Machine-learning estimates, not calculations

Crystal & Method & Remark & Work of interfacial separation [J/m²] \\
\hline
hexagonal LiPd(10$\bar{1}$0) on a rhombohedral MoB$_2$(10$\bar{1}$4) substrate & ML-estimated r2SCAN+rVV10 & - & 3.12 \\
orthorhombic TlF$_3$(010) on a tetragonal MnF$_2$(101) substrate & ML-estimated r2SCAN+rVV10 & - & 1.14 \\
cubic SrPd$_2$(110) on an orthorhombic ScGe(010) substrate & ML-estimated r2SCAN+rVV10 & - & 2.48 \\
hexagonal CuS(0001) on a cubic ErMg(110) substrate & ML-estimated r2SCAN+rVV10 & - & 3.43 \\
hexagonal NbAu$_2$(10$\bar{1}$0) on an orthorhombic BiTi$_8$O$_7$(010) substrate & ML-estimated r2SCAN+rVV10 & - & 3.03 \\
tetragonal W$_5$Si$_3$(101) on a hexagonal Er(10$\bar{1}$0) substrate & ML-estimated r2SCAN+rVV10 & - & 3.69 \\
hexagonal MoP(10$\bar{1}$1) on an orthorhombic HfTe$_5$(010) substrate & ML-estimated r2SCAN+rVV10 & - & 0.97 \\
cubic Ni$_3$Si(100) on a cubic BN(100) substrate & ML-estimated r2SCAN+rVV10 & this method failed a lab check: work of separation & 3.94 \\
R-3m CuInO2(01-12) on Pmn21 Cu2CdSiS4(010) & ML-estimated r2SCAN+rVV10 & - & 0.71 \\
I4/mmm In(001) on Fm-3m Na2S(111) & ML-estimated r2SCAN+rVV10 & this method failed a lab check: work of separation & 0.38 \\
orthorhombic PtGe$_2$(010) on a cubic YNiSb(110) substrate & ML-estimated r2SCAN+rVV10 & this method failed a lab check: work of separation & 1.92 \\
I4/mmm Sr2TiO4(110) on P21/m TiS3(001) & ML-estimated r2SCAN+rVV10 & - & 0.32 \\